Properties predicted by machine learning.

compound  functional  remark  barrier height for electrons going from the semiconductor to the insulator [eV]
Si0.1Ti0.9O2/3C-SiC interface  ML-r2SCAN with hybrid band edges  a learned potential made the glass; this method failed a lab check  0.89
Al0.9Si0.1O1.55/Si interface  ML-r2SCAN with hybrid band edges  a learned potential made the glass; this method failed a lab check  1.62